# Output of a DFT surrogate for known or invented materials (not simulated directly)

[ML-r2SCAN] Tl3In6Bi8Se10N9(010) (Imm2): r²SCAN adsorption energy of CH3 = 0.52 eV
[ML-r2SCAN] SrNiNpS3 (P-1): CBM effective mass = 2.18 m₀
[ML-PBEsol] PbSc3Cd6(13-1) (C2/m): surface energy γ = 0.95 J/m²
[ML-r2SCAN] V3W gate on Al2O3 (remark: a learned potential made the glass): work of adhesion Wad for rigid separation = 3.02 J/m²